# Estimates from a network trained on simulations for materials that may not exist

Formula  Space group  System  Theory  Median heat-carrier speed [km/s]
H2ITb  R-3m  at 300 K  ML-r²SCAN+rVV10  1.93
ZnSn4Pb3O12  R-3  at 300 K  ML-DFT (r2SCAN)  2.06